Surrogate-model predictions

With ML-estimated r2SCAN+rVV10, we obtain for Ba₂Nb₅O₉ (001) on MgAg (110) a work of separation W_sep of 1.23 J/m^2.
Calculations on Cmce CoGe2(111) on Fdd2 Ba3P4(010) with ML-estimated r2SCAN+rVV10 (remark: this method failed a lab check: work of separation) yield a work of separation W_sep of 1.39 J/m^2.
Calculations on Fe(110) on YB-ended YB2(11−21) (aluminium diboride structure) with ML-estimated r2SCAN+rVV10 (remark: this method has passed no lab check, and failed one on pairs that react) yield a work of separation W_sep of 4.1 J/m^2.
With ML-estimated r2SCAN+rVV10, we obtain for CrSb (0001) on Cs₂PtCl₆ (111) (remark: this method failed a lab check: work of separation) a work of separation W_sep of 1.09 J/m^2.
With ML-estimated r2SCAN+rVV10, we obtain for TiSi₂ (010) (Cmcm) on cubic NbN (100) a work of separation W_sep of 2.6 J/m^2.
With ML-estimated r2SCAN+rVV10, we obtain for P63/mcm Ti5Si3(10-10) on Pm-3m RuAl(110) a work of separation W_sep of 5.03 J/m^2.
Calculations on HfGe₂ (021) on ZrN (100) with ML-estimated r2SCAN+rVV10 yield a work of separation W_sep of 1.73 J/m^2.
With ML-estimated r2SCAN+rVV10, we obtain for P4/nmm Ta2Se(001) on I4/mmm Pt2Si(112) a work of separation W_sep of 0.78 J/m^2.
Calculations on the TiN (001)–ZnO (112̄0) interface with ML-estimated r2SCAN+rVV10 (remark: this method failed a lab check: a work of adhesion's change between two substrates) yield a work of separation W_sep of 1.12 J/m^2.
With ML-estimated r2SCAN+rVV10, we obtain for P63/mcm Ta5N6(0001) on Pmmn Ag3Sn(100) a work of separation W_sep of 2.17 J/m^2.
With ML-estimated r2SCAN+rVV10, we obtain for Zr₅Ge₃ (101̄0) on Al (111) a work of separation W_sep of 3.17 J/m^2.
With ML-estimated r2SCAN+rVV10, we obtain for PdS (101) on Ca₃PN (110) a work of separation W_sep of 2.02 J/m^2.